Task: estimate the ML-HSE06 result for amorphous tin-selenium (57 at.% Sn and 43 at.% Se) (remark: a learned potential made the glass).
Answer: estimated electronic band gap ignoring tail states 1.5 eV

Q: What does ML-r2SCAN give for a (001)-oriented surface of Nb8N5 (space group P-4m2, tetragonal)?
A: The C adsorption energy (r2SCAN) is 0.6 eV.

Q: What does ML-r2SCAN+U give for Fe3Ti2O8 (space group P2_1/c, monoclinic) (T = 300 K)?
A: The isotopically pure lattice thermal conductivity is 6 W/m-K.

Task: estimate the ML-HSE06 result for a (001)-oriented surface of CrVF4 (space group C2/m, monoclinic) (from the bulk band edges).
Answer: ionisation energy 5.2 eV

Task: estimate the ML-r2SCAN result for NaSmP2S7 (space group P2_1/c, monoclinic).
Answer: shear modulus G 13 GPa

Task: estimate the ML-r2SCAN+rVV10 with HSE06 band edges result for the calcium oxide (001)–cobalt aluminide (110) interface.
Answer: n-type Schottky barrier 2.9 eV

Q: What does ML-r2SCAN give for Ni3Rh on top of a-HfSiO4 (remark: a learned potential made the glass; this method failed a lab check)?
A: The Φ_m,eff is 4.6 eV.

Q: What does ML-r2SCAN+rVV10 give for a (001)-oriented surface of Mg4FeO5 (space group C2/m, monoclinic)?
A: The γ_surf is 1.4 J/m^2.

Task: estimate the ML-HSE06+SOC result for the junction between In0.8125Al0.1875Sb and In0.0625Al0.9375Sb grown on InP(001) (remark: this method failed a lab check).
Answer: conduction-band offset (second layer minus the first layer) 0.3 eV

Task: estimate the ML-r2SCAN result for the (011) surface of Pd2NbW3Ba6 (space group Immm).
Answer: work function 2.2 eV

Q: What does ML-r2SCAN give for Cu19Ge (space group P4/mmm, tetragonal)?
A: The free-carrier plasma frequency is 6.9 eV.

Task: estimate the ML-DD-RSH-CAM result for Ta-site Ru (Ru_Ta) in LuTaO4 (space group P2/c, monoclinic) (remark: further charges may be stable).
Answer: acceptor ionization energy (0/1−) 3.1 eV

Q: What does ML-r2SCAN+rVV10 with HSE06 band edges give for zinc silicon nitride (010)/cubic carbon(110), fit 3?
A: The valence-band offset (film minus the substrate) is -1.3 eV.

Task: estimate the ML-r2SCAN result for Bi2Ge4Se5S2 (space group Cm, monoclinic).
Answer: ion-clamped dielectric constant (r²SCAN) 19

Task: estimate the ML-r2SCAN result for C and H on each other's sites in C4H4N2 (space group P21/c) (charge: 0).
Answer: ΔE for site exchange of a nearby atom pair 1.0 eV

Task: estimate the ML-r2SCAN+U result for a neutral vacant O site (Va_O) in KV6O11 (space group P2_1, monoclinic) (O-rich chemical potentials).
Answer: defect formation enthalpy ΔH_f 4.5 eV

Task: estimate the ML-r2SCAN result for a (11-20)-oriented surface of Sr3LiSe5 (space group P6_3/mcm, hexagonal).
Answer: γ_surf 0.4 J/m^2

Task: estimate the ML-r2SCAN result for CuAgSnGa (space group C2221).
Answer: estimated E_g 0.0 eV

Q: What does ML-r2SCAN give for K18Ge6BPd9 (space group Pmma, orthorhombic)?
A: The free-carrier plasma frequency is 1.5 eV.

Q: What does ML-r2SCAN give for K4Cu3Cl10 (space group I4/mmm)?
A: The shear modulus G is 14 GPa.

Task: estimate the ML-r2SCAN+rVV10 result for vanadium ditelluride/ML tungsten disulfide.
Answer: rigid work of separation 0.3 J/m^2

Task: estimate the ML-r2SCAN result for Sc13Ge16 (space group Cmmm).
Answer: estimated E_g 0.0 eV

Q: What does an ML model of a dielectric-dependent hybrid+SOC give for the junction between Ba0.5Ca0.5Hf0.25Ti0.75O3 and Sr0.5Pb0.5Hf0.25Ti0.75O3 grown on CaZr0.5Ge0.5O3(001) (remark: this method failed a lab check)?
A: The conduction-band offset (second layer minus the first layer) is 0.1 eV.

Task: estimate the ML-HSE06 result for Li-site Si (Si_Li) in LiPbAt3 (space group P3m1, trigonal) (remark: further charges may be stable).
Answer: acceptor ionization energy (0/1−) 2.0 eV